Machine-learning estimates, not calculations

AlN(10-10)/CsH(100) interface by ML-predicted r2SCAN+rVV10 -> work of interfacial separation 0.79 J/m2
Ti3Al(0001)/Nb5Te4(100) interface by ML-predicted r2SCAN+rVV10 -> work of interfacial separation 1.59 J/m2
tetragonal BaTiO3(100)/CdTe(100) interface by ML-predicted r2SCAN+rVV10 -> work of interfacial separation 0.58 J/m2
MgB2(10-11)/CaH2(001) interface by ML-predicted r2SCAN+rVV10 (remark: this method failed a lab check: work of separation) -> work of interfacial separation 1.28 J/m2
Tc(0001)/KInTe2(110) interface by ML-predicted r2SCAN+rVV10 (remark: this method failed a lab check: work of separation) -> work of interfacial separation 1.86 J/m2
NaInSe2(10-14)/LiCl(100) interface by ML-predicted r2SCAN+rVV10 -> work of interfacial separation 0.3 J/m2
I4/mcm Hf2Si(001) on I4/mmm In(110) by ML-predicted r2SCAN+rVV10 -> work of interfacial separation 2.72 J/m2
LaCu2(10-11)/SrHBr(001) interface by ML-predicted r2SCAN+rVV10 (remark: this method failed a lab check: work of separation) -> work of interfacial separation 0.33 J/m2
Pm-3m ThRh3(110) on P63mc InN(11-20) by ML-predicted r2SCAN+rVV10 (remark: this method failed a lab check: work of separation) -> work of interfacial separation 2.78 J/m2
Ag3Sn(100)/AlInAs2(100) [zincblende (110)] interface by ML-predicted r2SCAN+rVV10 (remark: this method failed a lab check: work of separation) -> work of interfacial separation 1.01 J/m2
Pm-3m LaZn(100) on P63/mmc MoS2(0001) by ML-predicted r2SCAN+rVV10 (remark: this method failed a lab check: work of separation) -> work of interfacial separation 1.43 J/m2
TiSi2(021) [Cmcm]/Si(110) interface by ML-predicted r2SCAN+rVV10 (remark: this method failed a lab check: work of separation) -> work of interfacial separation 2.25 J/m2